ML estimates for known or invented materials (not calculations).

## Ca3ErAg4Pb4 (P-62m, no. 189)
ML-PBEsol with spin–orbit coupling results
bulk resistivity at room temperature: 38.2 uOhm cm

## Sc3Nb8Cr12Ga4 (C2/c)
ML-DFT (r2SCAN) results
bulk resistivity at room temperature: 145 uOhm cm

## Y<sub>3</sub>Ti<sub>5</sub>TcNi<sub>2</sub>B<sub>3</sub> (Pmc2<sub>1</sub>, #26)
ML-DFT (PBEsol) results
bulk resistivity at room temperature: 129 uOhm cm

## Er2MnC4 (Ibam, no. 72)
ML-DFT (r2SCAN) results
bulk resistivity at room temperature: 75 uOhm cm

## Fe<sub>3</sub>SnGe<sub>2</sub> (P6/mmm, #191)
ML-DFT (PBEsol) results
bulk resistivity at room temperature: 56 uOhm cm

## IrCo (Pm-3m, #221)
ML-DFT (r2SCAN) results
bulk resistivity at room temperature: 10.5 uOhm cm

## ScInCo<sub>3</sub>Ag<sub>7</sub> (I4/mmm, #139)
ML-DFT (PBEsol) results
bulk resistivity at room temperature: 13.3 uOhm cm

## Mn<sub>2</sub>Ti<sub>3</sub>Ga<sub>3</sub> (Pmmm, #47)
ML-DFT (PBEsol) results
bulk resistivity at room temperature: 55 uOhm cm